Crystal; Space group; Functional; Young's modulus [GPa]
KCa₄Co₈GaC₇; I4mm; ML-r²SCAN+rVV10; 123
HfZr₂O₆; I4₁/amd; ML-r²SCAN+rVV10; 158
Ba₂Bi₂O₅; P2₁/c; ML-r²SCAN+rVV10; 72
ZnTl₂Te₂Se₂; C2; ML-r²SCAN+rVV10; 34.2
Cr8Ni; I4/mmm; ML-r2SCAN; 237
ψ-Au₃In₂; -; ML-r2SCAN; 48.8
Hf₁₁C₁₀O₂; C2/m; ML-r2SCAN; 431
Cs₃BaEu₄Nb₈O₃₂; F222; ML-r2SCAN; 97